Please note that all values here are machine-learned estimates of the indicated method's results, not actual calculations or measurements. Some random noise has been added.

According to ML-DFT-r2SCAN, the bulk-to-interface segregation energy for the boron interstitial located at the Si(110)/Sn boundary (remark: an idealized interface) equals -2.3 eV.
Next is the (Ni_i + As_Si) complex in Si, where ML-DFT-HSE06 puts the binding energy of the complex for neutral pair from neutral constituents (energy released on pairing) at 0.4 eV.
Note on a vacant site bordered by one In and two Ga in substitutional positions in diamond-cubic Ge (Fd3̄m): vacancy-dopant cluster binding energy (amount by which the neutral cluster lies below all its isolated neutral parts) with ML-DFT-HSE06 is about 2.39 eV.
System: magnesium at a site normally held by Si at the boundary between Si(111) and a film of CaAl$_{2}$ (relaxed from COD 1010450) (remark: an idealized interface); functional: ML-DFT-r2SCAN; interface segregation energy (lowest-energy interface site minus semiconductor bulk site): -1.69 eV.
Evaluating the bulk-to-interface transfer energy (dopant energy at the best interface site minus that in the semiconductor) for an extra tungsten atom between lattice sites at the SiGe(001) face beneath a layer of amorphous Ca$_{0.8}$Ge$_{0.2}$O$_{1.2}$ (remark: an idealized interface; a learned potential made the glass) with ML-DFT-r2SCAN gives -0.03 eV.
Turning to arsenic at a site normally held by Si at the Si(111) face beneath a layer of Fe$_{3}$Si (D03) (remark: an idealized interface), the ML-DFT-r2SCAN energy of segregation (dopant at the optimal interface site minus dopant in the semiconductor) amounts to -0.5 eV.
With ML-DFT-HSE06, the association energy for neutral pair from neutral constituents (positive = bound) for Li on C's site next to interstitial Na in C (Fd-3m) is about 7.9 eV.
